Neural-network predictions for materials that may not exist.

| Formula | Theory | Interfacial energy [J m⁻²] |
|---|---|---|
| ZrH/Ga2AsSb(001) | ML-r²SCAN | -0.4 |
| TiPt8/AlAs(110) | ML-r²SCAN | -0.2 |